formula	space group	case	theory	remark	result
AlAsSb (Sb content 56.25%)/In0.0625Al0.9375As0.9375Sb0.0625 interface, (001) orientation, at the in-plane lattice constant of AlSb	-	-	ML-HSE06 + SOC	this method failed a lab check	electron barrier from the first layer into the second -0.26 eV
Ge–Si–As–Se–S glass (8 at.% Ge, 5 at.% Si, 34 at.% As, 35 at.% Se and 18 at.% S)	-	-	an ML model of a learned potential	-	density 3.68 g/cm³
rhombohedral Sr3V2O8(0001)/monoclinic Y2SiO5(20-1) interface	-	-	ML-r²SCAN+rVV10 with HSE06 band edges	-	valence offset (film less substrate) -0.37 eV
Ba2 Sc2 Te5	Cmc2_1, #36	V_{Sc}^×, Sc-rich chemical potentials	ML-r²SCAN+rVV10	-	formation energy 5.04 eV
Ba1 C5 Lu4 O17	P2_1/m, #11	Ba_{Lu}	ML-DFT-HSE06	further charges may be stable	transition level above valence band (0/-1) 0.74 eV
Fe2PaO4	C2/m	(010) surface	an ML model of the study of adsorption in HSE06 (starting from r²SCAN's structures)	-	adsorption energy of H by HSE06 -0.16 eV
ZrSiLaOx glass (Zr:Si:La = 50:36:14)	-	-	ML-DFT-r2SCAN	a learned potential made the glass	static dielectric constant 15.1
BiAlO3/Ba0.5Ca0.5Zr0.25Hf0.75O3 on SrZr0.5Hf0.5O3(001)	-	-	an ML model of a dielectric-dependent hybrid + SOC	this method failed a lab check	hole barrier from the first layer into the second 1.04 eV
Hg1 In4 Se9 Zn2	C2/c, #15	-	ML-r²SCAN+rVV10	-	electron effective mass 0.124 electron masses
O4 Os1 Sc1	P-42_1m, #113	-	ML-DFT-r2SCAN	without LO-TO splitting	highest zone-center phonon 799 cm⁻¹
Al11 Cu1 Ti4	P4mm, #99	V_{Ti}^×, Ti-rich chemical potentials	ML-DFT-r2SCAN	-	formation energy 1.95 eV
Ca5 Mg1 Te6	C2/m, #12	Li_{Mg}	ML-DD-RSH-CAM	further charges may be stable	transition level above valence band (0/-1) 0.04 eV